Estimates, from a fitted model

Table. ML-estimated bandgap [eV].
Pb0.97Ba0.03Se (#225): 0.27
Ba3Y2(PS4)4: 3.39
CsTaW0.92S0.08O6: 3.53
Ag2PdGeS4: 1.65
Cr2FeS3.6Te0.4: 0.73
AlSBiO2 (#36): 2.20
Ca0.06Sr0.94NiO3: 1.45
FeTl4Se3 (#130): 0.77
ErK5Se4O16: 4.85
HgF1.6H0.4: 3.37
AuCrBr6: 1.10
La2MnMg0.9Ni0.1O6: 1.98
FeSbOF4: 2.57
Ga2SbN3: 2.21
GaN0.82Sb0.18: 1.22
BaCu1.4Ag0.6GeO4: 2.35
AgTmS2: 2.50
Ag7CsTe4: 0.50
YbSiS: 0.82
SnCd6P4Cl6: 2.30
K4I0.2Cl1.8O9: 4.94
CsSb5S8: 1.76
MnPb2O2.48S1.52: 1.24
BaCu0.7Cr0.3TeF: 1.35